Surrogate-model predictions

## Ca<sub>2</sub>Ge(100) [Pnma] grown on Ge(110) [Fd-3m], lattice match 2
ML-r²SCAN+rVV10 results
remark: this method failed a lab check
work of separation: 1.61 J m⁻²

## P63/mmc GaSe(0001) on Fm-3m ThO2(110)
ML-r²SCAN+rVV10 results
remark: this method failed a lab check
work of separation: 0.38 J m⁻²